Calculated results with some random noise added

## polar orthorhombic HfO2, Ta in place of one Hf atom beside Al at a Hf site
approximate HSE06 results
remark: some electrons of Al_Hf–Ta_Hf(-8) may be the host's own; Al_Hf–Ta_Hf(-8) may not be converged; some electrons of Ta_Hf(-5) may be the host's own; Ta_Hf(-5) may not be converged
binding energy (positive if they attract) (Al_Hf(-1) + Ta_Hf(-5) + 2 e⁻ → Al_Hf–Ta_Hf(-8)): -0.07 eV

## 3C-SiC (F-43m), extra, interstitial H atom paired with a H atom at an interstitial site
approximate HSE06 results
binding energy (positive if they attract) (between neutral defects): 2.33 eV

## wurtzite AlN, Be_Al-Mg_Al complex
approximate HSE06 results
pair binding energy (Be_Al(-1) + Mg_Al(-1) → Be_Al–Mg_Al(-2)): -0.5 eV

## theta-Al2O3 (C2/m), Ga on the Al site beside F at an O site
approximate HSE06 results
binding energy (positive if they attract) (between neutral defects): 1.38 eV

## wurtzite GaN (P63mc), complex of B in place of one Ga atom and a Zn atom occupying a Ga site
approximate HSE06 results
E_B (neutral): 0.14 eV